Estimated by a model fitted to DFT

{"formula": "monoclinic HfO2", "sg": "P21/c", "case": "lutetium–nitrogen complex (Lu_Hf–N_O)", "xc": "ML-predicted DFT-HSE06", "remark": "shallow levels aren't counted", "Ec − ε(+4/+3) [eV]": 4.96}
{"formula": "hexagonal BN", "case": "iron–oxygen complex (Fe_B–O_N)", "xc": "ML-estimated DFT-HSE06", "remark": "shallow levels aren't counted", "Ec − ε(+1/0) [eV]": 3.98}
{"formula": "rhombohedral LaAlO3", "sg": "R-3c", "case": "Re on La's site next to interstitial F", "xc": "surrogate DFT-HSE06", "remark": "shallow levels aren't counted", "Ec − ε(+1/0) [eV]": 2.66}
{"formula": "baddeleyite (ZrO2)", "case": "arsenic–titanium complex (As_Zr–Ti_Zr)", "xc": "ML-predicted DFT-HSE06", "remark": "shallow levels aren't counted", "Ec − ε(+2/+1) [eV]": 4.82}
{"formula": "molybdenite (MoS2)", "sg": "P63/mmc", "case": "titanium–fluorine complex (Ti_Mo–F_i)", "xc": "ML-estimated DFT-HSE06", "remark": "shallow levels aren't counted", "Ec − ε(−1/−2) [eV]": 0.75}
{"formula": "zinc-blende GaAs", "case": "carbon–iodine complex (C_Ga–I_As)", "xc": "surrogate DFT-HSE06", "remark": "shallow levels aren't counted", "Ec − ε(+3/+2) [eV]": 1.11}
{"formula": "ordered Hf0.5Zr0.5O2", "sg": "Pc", "case": "copper–strontium complex (Cu_Zr–Sr_Hf), chemically ordered alloy", "xc": "estimated DFT-HSE06", "remark": "shallow levels aren't counted", "Ec − ε(0/−1) [eV]": 4.61}
{"formula": "β-Ga2O3", "sg": "C2/m", "case": "calcium–molybdenum complex (Ca_Ga–Mo_Ga)", "xc": "surrogate DFT-HSE06", "remark": "shallow levels aren't counted", "Ec − ε(+2/+1) [eV]": 2.42}
{"formula": "wurtzite AlN", "sg": "P63mc", "case": "Fe on Al's site next to Li on Al's site", "xc": "ML-DFT-HSE06", "remark": "shallow levels aren't counted", "Ec − ε(+1/0) [eV]": 5.1}
{"formula": "C", "sg": "Fd-3m", "case": "O on C's site next to interstitial C", "xc": "ML-predicted DFT-HSE06", "remark": "shallow levels aren't counted", "Ec − ε(+1/0) [eV]": 3.97}
{"formula": "θ-Al2O3", "sg": "C2/m", "case": "arsenic–chlorine complex (As_O–Cl_O)", "xc": "ML-estimated DFT-HSE06", "remark": "shallow levels aren't counted", "Ec − ε(+4/+3) [eV]": 6.06}
{"formula": "quartz (SiO2)", "sg": "P3221", "case": "beryllium–iodine complex (Be_Si–I_O)", "xc": "estimated DFT-HSE06", "remark": "shallow levels aren't counted", "Ec − ε(+3/+1) [eV]": 7.06}